crystal, symmetry, system, theory, WF [eV]
Fe3Rh2, #166, (01-15) facet, ML-r2SCAN, 4.67
Hf2Sn3Te9Tl3, #157, (0001) facet, ML-r2SCAN, 4.25
TiW7, #123, (112) facet, ML-r2SCAN, 4.79
FeLa, #62, (001) facet, ML-r2SCAN, 2.58
NbRh7, #139, (112) facet, ML-r2SCAN, 4.71
CeF2Pd2, #129, (111) facet, ML-r2SCAN, 3.74
Mg2Si4Ti3, #62, (010) facet, ML-r2SCAN, 4.26
Zr2Pd, I4/mmm, (103) surface, ML-r2SCAN, 3.91